Surrogate-model predictions for materials that may not exist

formula & symmetry & system & theory & remark & result \\
\hline
Al$_{0.75}$Ga$_{0.25}$As$_{0.25}$Sb$_{0.75}$/gallium antimonide heterojunction, strained to InP (001) & - & - & ML-HSE06+SOC & this method failed a lab check & conduction-band offset (GaSb minus Al$_{0.75}$Ga$_{0.25}$As$_{0.25}$Sb$_{0.75}$) -0.04 eV \\
CGdO$_7$Re & P2$_1$ & - & ML-r2SCAN+rVV10 & - & shear modulus 23.6 GPa \\
Al$_{0.625}$Ga$_{0.375}$As$_{0.3125}$P$_{0.6875}$/In$_{0.25}$Ga$_{0.75}$P heterojunction, strained to In$_{0.25}$Ga$_{0.75}$As (001) & - & - & ML-HSE06+SOC & this method failed a lab check & conduction-band offset (In$_{0.25}$Ga$_{0.75}$P minus Al$_{0.625}$Ga$_{0.375}$As$_{0.3125}$P$_{0.6875}$) 0.18 eV \\
VRh/Cd$_2$SeTe(001) Schottky junction & - & - & ML-r2SCAN with HSE06 band edges & this method failed a lab check & Φ$_{Bn}$ 0.12 eV \\
hexagonal tungsten carbide (11$\bar{2}$0)/tetragonal lanthanum oxytelluride (101) junction, coincidence cell 2 & - & - & ML-r2SCAN+rVV10 & this method failed a lab check & work of interfacial separation 1.49 J/m² \\
RbPaGeO5 & Ia-3 & - & ML-HSE06, on the structure from r2SCAN & - & electronic contribution to the relative permittivity at the HSE06 level 3.27 \\
CuGaO$_2$ & R$\bar{3}$m & O vacancy & ML-r2SCAN with HSE06 band edges & further charges may be stable & transition level ε(+1/0) measured from the VBM 0.72 eV \\
Au$_2$F$_8$Ni & P$\bar{1}$ & - & ML-r2SCAN+rVV10 & - & effective mass of electrons 2.74 m₀ \\
LaMgGaSnO6 & Pc & - & ML-DFT-HSE06 & - & ion-clamped dielectric constant 3.92 \\
Ag$_6$Cs$_2$Ga$_{44}$K & P$\bar{3}$ & - & ML-DFT-r2SCAN & - & E$_{form}$ -0.04 eV per atom \\
silicon-tellurium-selenium glass (13 at.% Si, 22 at.% Te and 65 at.% Se) & - & - & ML-r2SCAN+D3 & a learned potential made the glass & energy of formation (E$_{form}$) -0.09 eV per atom \\
In$_{0.0625}$Al$_{0.9375}$As$_{0.25}$Sb$_{0.75}$/Al$_{0.5}$Ga$_{0.5}$Sb heterojunction, strained to GaAs (001) & - & - & ML-HSE06+SOC & this method failed a lab check & conduction-band offset (Al$_{0.5}$Ga$_{0.5}$Sb minus In$_{0.0625}$Al$_{0.9375}$As$_{0.25}$Sb$_{0.75}$) 0.08 eV \\
Li2ZnSnS4 & I-42m & Li and Zn on each other's sites, charge: 0 & ML-DFT-r2SCAN & - & E$_f$ (close antisite pair) 0.51 eV \\
CoNdTe$_3$ & P$\bar{1}$ & (001)-oriented surface & ML-DFT-r2SCAN & - & surface energy γ 0.22 J/m² \\
SrPbCdO4 & Pmc21 & - & ML-DFT-r2SCAN & - & hole effective mass m$_h$* 2.32 m₀ \\
single-layer α-In$_2$Se$_3$ (octahedral indium down)/molybdenum(110) interface & - & - & ML-r2SCAN+rVV10 with HSE06 band edges & this method failed a lab check & Φ$_{Bn}$ 0.19 eV \\
scheelite-type CaZnF$_4$(112) grown on titanium dioxide (101) [P4$_2$/mnm] & - & - & ML-r2SCAN+rVV10 with HSE06 band edges & - & valence-band offset (CaZnF$_4$ minus TiO$_2$) -2.75 eV \\
In$_2$NiSc & Cmcm & - & ML-DFT-r2SCAN & - & estimated VBM–CBM gap 0.00 eV \\
Cs$_3$InSb$_2$ & C2/m & (131)-oriented surface & ML-r2SCAN+rVV10 & - & surface energy γ 0.23 J/m² \\
BiCaCrO$_6$Pb & P2 & - & ML-r2SCAN+U & - & effective mass of electrons 0.74 m₀ \\
gallium-germanium-tellurium-sulfur glass (30 at.% Ga, 35 at.% Ge, 9 at.% Te and 26 at.% S) & - & - & ML-r2SCAN+rVV10 & a learned potential made the glass & Young's modulus of elasticity 62 GPa \\
GaInLi$_2$O$_4$ & I$\bar{4}$ & - & ML-r2SCAN+rVV10 & - & hole effective mass m$_h$* 2.57 m₀ \\
Al$_2$Au$_3$Mg$_2$ & C2/m & - & ML-DFT-r2SCAN & - & bulk modulus 93 GPa \\
niobium(110)/N-terminated molybdenum mononitride (11$\bar{2}$0) stack & - & - & ML-r2SCAN+rVV10 & this method failed a lab check & work of separation (WoS) 4.17 J/m² \\
Zn-Si-O glass (cation ratio Zn:Si = 67:33) & - & - & ML-DFT-r2SCAN & a learned potential made the glass & zero-frequency dielectric constant 9.1 \\
β-Al$_{0.25}$Ga$_{1.75}$O$_3$/β-Al$_{0.25}$In$_{0.5}$Ga$_{1.25}$O$_3$ heterojunction, strained to β-Ga$_2$O$_3$ ($\bar{2}$01) & - & - & an ML model of a dielectric-dependent hybrid+SOC & this method failed a lab check & valence-band offset (β-Al$_{0.25}$Ga$_{1.75}$O$_3$ minus β-Al$_{0.25}$In$_{0.5}$Ga$_{1.25}$O$_3$) -0.39 eV \\
Ba$_5$PPd & P2$_1$/m & (100)-oriented surface & ML-DFT-r2SCAN & - & work function Φ 2.32 eV \\
K2Mo3S4 & R-3 & - & ML-DFT-HSE06 & - & ion-clamped dielectric constant 7.60 \\
HfZrSi4 & Amm2 & - & ML-DFT-r2SCAN & - & estimated VBM–CBM gap 0.00 eV \\
Br$_8$Cs$_6$Rb$_6$SSe & P$\bar{1}$ & - & ML-r2SCAN+rVV10 & without LO-TO splitting & highest Γ-point phonon frequency 157 cm-1 \\
Ba$_3$Pt$_5$Te$_{13}$Th$_2$Zn$_3$ & P$\bar{1}$ & (001)-oriented surface & ML-DFT-r2SCAN & - & CH$_3$ adsorption energy (r2SCAN) 0.68 eV \\
niobium-germanium-selenium glass (28 at.% Nb, 49 at.% Ge and 23 at.% Se) & - & - & ML-r2SCAN+rVV10 & a learned potential made the glass & formation energy relative to the pure elements -0.17 eV per atom \\